Estimates, from a fitted model

The ML-estimated relative permittivity of CaBiGaO4 is of order 21.8. The ML-estimated relative permittivity of Ba2InNbY0.0054La0.0306O6.054 is of order 27.4. The ML-estimated hardness of BaPrAgS3 is of order 5.1 GPa. The ML-estimated room-temperature thermal conductivity of Te0.6O0.4 is of order 0.0074 W/(cm K). The ML-estimated relative permittivity of Cu0.11BiGa0.89O3 is of order 32.8. The ML-estimated bulk modulus of Rb2SBr6 is of order 16.8 GPa. The ML-estimated C_11 of DyIn12Ru4 is of order 150 gigapascals. The ML-estimated volume per atom of DyTb2IO4 is of order 16.7 Å³/atom. The ML-estimated C_11 of Fe0.92Ni0.08 is of order 220 gigapascals. The ML-estimated forbidden gap of Cu0.99Ce0.01O is of order 0.92 eV. The ML-estimated lattice constant a of Cd0.94Zn0.06Te (F-43m, #216) is of order 6.56 Å. The ML-estimated room-temperature thermal conductivity of Er2W5O13 is of order 0.0475 W/(cm K).